an ML model of a learned potential gives amorphous La69Mn24Al7 oxynitride with 20% N a density of 5.39 g/cm³.
ML-r2SCAN gives Ag₅SbS₄ (space group P1̄, triclinic) a static permittivity of 18.3.
ML-r2SCAN gives Hf₆Nb₂CuN₆O₉ (space group C2/c, monoclinic) a predicted band gap of 0.80 eV.
ML-r2SCAN+rVV10 predicts that Si₂OS₃(110) surface (space group C2, monoclinic) has an ionization potential of 6.83 eV.
ML-r2SCAN+rVV10 with HSE06 band edges gives Ca₃SnO(110) on NaI(100) a valence offset (film less substrate) of 4.59 eV.
ML-r2SCAN+rVV10 gives MgZn₄GeS₇ (space group I4̄, tetragonal) a shear modulus of 29.8 GPa.
ML-PBEsol predicts that LiCu₆Te (space group I4/mmm, tetragonal) has a resistivity at 300 K of 10.6 μΩ cm.
ML-r2SCAN gives Sr₂CaMgO₄ (space group Cc, monoclinic) (300 K) an isotopically pure lattice thermal conductivity of 3.6 W/(m K).
ML-r2SCAN predicts that Cu₃Ga₂IrO₆ (space group P6₃/mcm, hexagonal) has a predicted band gap of 1.31 eV.
ML-r2SCAN predicts that the nitrogen–iridium anti-site defect pair in Ir₃N (space group Pm3̄m, cubic) (charge: 0) has an energy to exchange two nearby atoms of 5.49 eV.
ML-r2SCAN gives the bismuth–gold anti-site defect pair in Ba₃Ni₂Bi₁₀Au₆ (space group C2/m, monoclinic) (charge: 0) an energy to exchange two nearby atoms of 0.80 eV.
ML-r2SCAN predicts that Ag₈In₂Ga (space group C2/m, monoclinic) has a resistivity at 300 K of 7.7 μΩ cm.
ML-HSE06, on the structure from r2SCAN+U gives LiMgF₃ (space group Pnma, orthorhombic) an electronic permittivity of 1.95.
ML-r2SCAN gives crystalline HfTi on top of amorphous HfO₂ (remark: a learned potential made the glass; this method failed a lab check) an effective work function of 3.59 eV.
ML-r2SCAN+rVV10 predicts that La₉Hf₃Zr₄Sb₈P₈(112̄0) surface (space group P6̄m2, hexagonal) has a work function of 3.47 eV.
ML-r2SCAN+rVV10 with HSE06 band edges gives LiF(100) on BaTe(100) a valence offset (film less substrate) of -5.38 eV.
ML-r2SCAN predicts that Cs₆CdAs₂Se (space group R3̄m, rhombohedral) has an electronic permittivity by r2SCAN of 4.70.
ML-r2SCAN+rVV10 gives CuMgAlTe₃ (space group P2₁/c, monoclinic) a hole mass of 0.92 m_e.
ML-HSE06 gives AgFeW₂S₈ (space group C2/m, monoclinic) a predicted band gap of 0.35 eV.
an ML model of a dielectric-dependent hybrid + SOC predicts that the BaₓCa₁₋ₓGeO₃ (x = 0.5)/LaScₓLu₁₋ₓO₃ (x = 0.75) heterojunction, coherently strained to (001)-oriented Ba₀.₅Sr₀.₅Zr₀.₇₅Sn₀.₂₅O₃ (remark: this method failed a lab check) has an electron barrier from the first layer into the second of 3.95 eV.
ML-r2SCAN gives a neutral vacant titanium site in Ti₄Al₃ (space group P6/mmm, hexagonal) (Ti-rich growth conditions) a defect formation energy of 2.52 eV.
ML-r2SCAN gives amorphous Ge33As8Sb2Te57 (remark: a learned potential made the glass) a static dielectric constant of 27.1.
ML-r2SCAN+rVV10 gives a single barium impurity atom in bismuth-II a heat of solution from its element of -1.81 eV.
ML-r2SCAN predicts that Ba₂PF (space group Pmmn, orthorhombic) has a shear modulus of 18.8 GPa.